Neural-network predictions for real and hypothetical materials:

ML-r2SCAN gives the (10-11) face of Al31NbO48 in R3 an IP of 4.02 eV. ML-r2SCAN gives the (110) face of SrHf2O5 in Cmmm an IP of 5.82 eV. ML-r2SCAN predicts that the (110) face of Mg4WO7 in F-43m has an IP of 6.07 eV. ML-r2SCAN predicts that the (001) face of BaMnIr2O6 in Cmcm has an IP of 1.41 eV. ML-r2SCAN predicts that the (001) face of BaCaCoF7 in P2/c has an IP of 7.22 eV. ML-r2SCAN gives the (221) surface of CuAl3TeS4 in C2 an IP of 5.58 eV. ML-r2SCAN+rVV10 gives the (110) face of RbTl3S4 in P4/mcc an IP of 4.23 eV. ML-r2SCAN+rVV10 predicts that the (101) face of TlIn5S6 in P2_1/m has an IP of 5.41 eV. ML-r2SCAN gives the (001) surface of La2O2Te in I4/mmm an IP of 6.11 eV. ML-r2SCAN+U predicts that the (110) face of CuFeMnO4 in P4_122 has an IP of 5.28 eV. ML-r2SCAN predicts that the (100) face of Mg2CdSeS2 in Cmc2_1 has an IP of 6.72 eV. ML-r2SCAN gives the (100) surface of K4Fe2O5 in P21/c an IP of 2.87 eV. ML-r2SCAN+rVV10 gives the (100) face of C2H8N2O3 in Pna2_1 an IP of 5.63 eV. ML-r2SCAN gives the (101) face of osmium disulfide in Pnnm an IP of 4.88 eV. ML-r2SCAN gives the (112) face of LaPaO4 in P4_2/mmc an IP of 6.13 eV. ML-r2SCAN+U predicts that the (-111) surface of Li2V3O5 in P-1 has an IP of 3.05 eV.